Please note that all values here are machine-learned estimates of the indicated method's results, not actual calculations or measurements. Some random noise has been added.

When a vacancy of Si next to Br on O's site in HfSiO4 (I41/amd) is treated with estimated HSE06, the association energy (neutral defects, positive = bound) is 8.5 eV.
The association energy for neutral pair from neutral constituents (energy released on pairing) obtained with estimated HSE06 for the nitrogen-rhenium pair (N_O–Re_La) in A-La2O3 is about 2.0 eV.
At the estimated HSE06 level, the binding energy (positive if they attract) (between neutral defects) for a Ru interstitial defect complexed with a Se vacancy (Ru_{i}–V_{Se}) in 2H-tungsten(IV) selenide is about 2.9 eV.
With estimated HSE06, the association energy (neutral defects, energy cost of separating the pair) for interstitial niobium complexed with strontium at the aluminum position in B3 AlAs is about 2.6 eV.
If you need the complex binding energy (neutral pair from neutral constituents, positive = bound) for the Cr_i-V_As associate in cubic BAs, estimated HSE06 gives 4.1 eV.
Checked the estimated HSE06 defect-pair binding energy for substitutional C on the Mo site paired with one Ta atom in place of a host Mo atom at nearest-neighbour distance in single-layer MoS2 (remark: all defects neutral) and got 0.48 eV.
For the molybdenum-copper pair (Mo_{Sr}–Cuᵢ) in antiferrodistortive SrTiO₃, the binding energy Eb for neutral pair from neutral constituents (isolated defects minus complex) expected from estimated HSE06 is 2.4 eV.
The estimated HSE06 binding energy (neutral defects, energy cost of separating the pair) for the complex formed by a La vacancy defect and O-site Cl in rhombohedral perovskite lanthanum aluminate is 5.1 eV.
We report the estimated HSE06 binding energy (positive if they attract) (between neutral defects) for a pair made of a Pd atom occupying a La lattice site and the Pt interstitial (Pd_La–Pt_i) in hexagonal lanthana (P-3m1) as 2.4 eV.
Estimated HSE06 predicts the binding energy for neutral defects (positive = bound) for a defect pair of carbon on the sulfur site and oxygen on the sulfur site (C_S–O_S) in 2H-tungsten disulfide to be -0.2 eV.
